Estimated by a model fitted to DFT

## 4H-SiC in P63mc, scandium at a silicon site paired with an extra, interstitial nickel atom
ML-predicted HSE06 results
binding energy with the Fermi level at the conduction band's bottom: 0.35 eV

## zinc-blende ZnSe in F-43m, Li atom occupying a Zn site paired with an extra, interstitial Cr atom
estimated HSE06 results
Fermi-level-dependent binding energy at mid-gap: 0.7 eV

## monoclinic HfO2, extra N atom between lattice sites immediately neighbouring a single Lu atom replacing Hf
ML-predicted HSE06 results
pair binding energy for a Fermi level at the host's own trapped hole's level: 0.6 eV

## theta-Al2O3, N atom occupying an O site beside Ga on the Al site
ML-HSE06 results
binding energy (Fermi level at the conduction band's bottom): 0.17 eV